Estimates from a network trained on simulations for materials that may not exist (not calculations).

[ML-r2SCAN] amorphous (HfO2)0.742(Sc2O3)0.075(ZrO2)0.118(SiO2)0.065 (remark: a learned potential made the glass): ε(0) = 18.8
[ML-r2SCAN] Co2NdSi2 (space group I4/mmm, #139): ΔE_f = -0.71 eV atom⁻¹
[ML-RPBE] Ni4PdSc (111) (space group F-43m, #216): RPBE-calculated adsorption energy E_ads for CO = -1.83 eV
[ML-r²SCAN+rVV10] S8SnV4 (space group R3m, #160): ΔE_f = -1.04 eV atom⁻¹
[ML-r2SCAN] Cu3O3Y (space group P4/nmm, #129): ΔE_f = -1.57 eV atom⁻¹
[an ML model of the study of a defect (r²SCAN, against HSE06's band edges)] GeO4Si (space group P3121, #152), H_i (remark: further charges may be stable): defect formation energy E_f (E_F at midgap, most favorable chemical potentials) = 0.90 eV
[ML-r2SCAN] GdSiO3 (space group P6322): incompressibility = 128 GPa
[ML-r²SCAN+D3] amorphous Si17As19Se64 (remark: a learned potential made the glass): estimated E_gap (excl. tail states) = 2.03 eV
[ML-HSE06] CuGaO6Te (space group Pmn21, #31): estimated band gap E_g = 1.99 eV
[ML-HSE06] S13Te13Zn12 (space group P-4m2, #115), Te_i (remark: further charges may be stable): (+/0) charge transition level above the VBM = 0.48 eV
[ML-r2SCAN] Ge4In5 (space group P-1, #2): ΔE_f = 0.05 eV atom⁻¹
[ML-r²SCAN+rVV10 with HSE06 band edges] AlWO4(20-1) (C2/m)/cesium peroxide (011) (Immm) interface: VBO (AlWO4 relative to CsO) = -1.43 eV
[ML-r²SCAN+rVV10] Cu3Au(111) (Pm-3m) on a vanadium monoboride (111) (Cmcm) substrate (remark: this method failed a lab check): ideal work of separation = 3.59 J m⁻²
[ML-r²SCAN+rVV10] La12Te3As4P2Se3 (space group P4/mmm): free-carrier plasma frequency = 3.51 eV
[ML-r²SCAN+rVV10] Zr20Cu4Sn9Sb3 (space group Cmmm): rigidity modulus = 64 GPa
[ML-r²SCAN+rVV10] Bi (space group R-3m, #166), isolated Fe solute atom: solution energy referenced to the solute's elemental chemical potential = 2.13 eV